tetragonal Au₂MgO₄ in I4₁/a / ML-r²SCAN (remark: without LO-TO splitting) / top zone-centre optical mode 646 cm-1
non-crystalline lanthanum silicon oxynitride (La₀.₆₁Si₀.₃₉O₀.₉₇₅N₀.₄₈) / ML-r²SCAN (remark: a learned potential made the glass) / estimated electronic gap counting tail states 3.0 eV
triclinic Ti₄Zr₇TlCs₄Sb₇O₄₂ in P1 / ML-r2SCANh / high-frequency dielectric constant ε∞ 3.3
triclinic CoTa₃P₆O₂₄ in P1, Co vacancy (v_{Co}) diffusion, ion charge: 2, path: the easiest / ML-HSE06 on a learned potential's paths / diffusion energy barrier 1.8 eV
Ca2RuO4 in Pbca, (100) surface, from the bulk band edges / ML-HSE / ionization potential 4.7 eV
rhombohedral TiCaO₂ in R3̄m, (101̄4) face / ML-r²SCAN / surface energy per unit area 0.8 J m-2
AlAs₀.₆₂₅P₀.₃₇₅/InSb, (001) orientation, at the in-plane lattice constant of AlAs₀.₆₂₅P₀.₃₇₅ / ML-HSE06 with spin–orbit coupling (remark: this method failed a lab check) / valence band offset of the first layer with respect to the second layer -2.1 eV
GaAs/GaAs₀.₈₁₂₅P₀.₁₈₇₅, (001) orientation, at the in-plane lattice constant of In₀.₂₅Al₀.₇₅P / ML-HSE06 with spin–orbit coupling (remark: this method failed a lab check) / conduction band offset of the second layer with respect to the first layer 0.1 eV